Estimates for ideal, clean interfaces

Q: What does surrogate r2SCAN+rVV10 give for the LaMg(100) [Pm-3m]/MgSiAs2(101) [I-42d] interface (remark: this method failed a lab check: work of separation)?
A: The work of separation is 2.4 J/m².

Task: estimate the surrogate r2SCAN+rVV10 result for P42/mnm MgF2(110) on R-3m RbLaO2(0001).
Answer: work of separation 0.2 J/m²